Neural-network predictions for materials that may not exist (not simulated directly).

YBiS3 (Pnma), (013) surface, from the bulk band edges by ML-HSE06 hybrid DFT → valence band maximum below the vacuum level 6.29 eV
AgAl2Sn3 (R-3, rhombohedral) by ML-r2SCAN meta-GGA → intraband plasma frequency 6.44 eV
Li2Cr2O7 (P-3) by ML-r2SCAN+rVV10 → predicted band-gap energy 2.63 eV
tin (R-3m, rhombohedral), isolated Cu solute atom by ML-r2SCAN+rVV10 → solution energy relative to the elemental solute 1.22 eV
Ca7SeCl12 (R-3) by ML-r2SCAN+rVV10 → effective mass of a hole (m*h) 4.8 m_e
single-layer TiS3/ZrN (100) interface by ML-r2SCAN+rVV10 with HSE06 band edges (remark: this method failed a lab check) → electron barrier height 0.10 eV
interface of KTaO3 with LaxY1−xScO3 (x = 0.5), strained to NaSbO3 (001) by an ML model of a dielectric-dependent hybrid + SOC (remark: this method failed a lab check) → hole barrier from KTaO3 into La0.5Y0.5ScO3 -0.32 eV
CrSO4 (Cmcm), (130) surface, from the bulk band edges by ML-HSE06 hybrid DFT → valence band maximum below the vacuum level 6.88 eV
CsPd(SO4)2 (P-1) by ML-r2SCAN meta-GGA → ε∞ 4.59
amorphous Sc2O3-Bi2O3-Ta2O5 (molar ratio 63:19:18) by ML-r2SCAN+rVV10 (remark: a learned potential made the glass) → energy of formation -3.18 eV per atom
Ag6Au10PdSc (I4/mmm, tetragonal) by ML-r2SCAN meta-GGA → resistivity ρ at 300 K 7.9 μΩ·cm
Co7InN2 (Fm-3m, cubic), (210) surface plane by ML-r2SCAN meta-GGA → surface energy 1.73 J/m^2